# Predictions of a model fitted to DFT for possibly hypothetical materials (not simulated directly)

crystal, method, remark, electron barrier from the first layer into the second [eV]
"AlSb/In0.375Ga0.625As0.875P0.125, strained to GaSb (001)", ML-HSE06 + SOC, this method failed a lab check, -1.3